Q: What does ML-HSE06 + spin-orbit coupling give for Al0.125Ga0.875As/In0.1875Al0.8125As0.125Sb0.875 on GaAs(001) (remark: this method failed a lab check)?
A: The conduction band offset ΔEc (positive if lower in Al₀.₁₂₅Ga₀.₈₇₅As) is -0.07 eV.